Predictions of a model fitted to DFT for possibly hypothetical materials (not first-principles results)

ML-r2SCAN meta-GGA run on Si(110)/Co interface, with Ca segregated at the interface finished: interfacial energy γ = 0.53 J m⁻²
ML-r2SCAN meta-GGA run on MgRh on ZnTe(001) finished: interfacial energy γ = 0.15 J m⁻²
ML-r2SCAN meta-GGA run on ZrRu on H-terminated diamond(110) finished: interfacial energy γ = 1.32 J m⁻²
ML-r2SCAN meta-GGA run on GaN(000-1)/ScRh interface finished: interfacial energy γ = 1.29 J m⁻²
ML-r2SCAN meta-GGA run on Ni2In on CdSe(000-1) finished: interfacial energy γ = 0.23 J m⁻²
ML-r2SCAN meta-GGA run on AlGaAs2(110)/HfRh interface finished: interfacial energy γ = 0.44 J m⁻²
ML-r2SCAN meta-GGA run on diamond(111)/TiNi3 interface finished: interfacial energy γ = 3.39 J m⁻²
ML-r2SCAN meta-GGA run on N-terminated diamond(001)/ScRh interface finished: interfacial energy γ = 1.67 J m⁻²
ML-r2SCAN meta-GGA run on AlAs(001)/Sm interface finished: interfacial energy γ = -2.30 J m⁻²
ML-r2SCAN meta-GGA run on N-terminated diamond(110)/TiGa3 interface finished: interfacial energy γ = 4.87 J m⁻²
ML-r2SCAN meta-GGA run on GaN(000-1)/NbIr interface finished: interfacial energy γ = 1.05 J m⁻²
ML-r2SCAN meta-GGA run on IrSi on BAs(110) finished: interfacial energy γ = 1.54 J m⁻²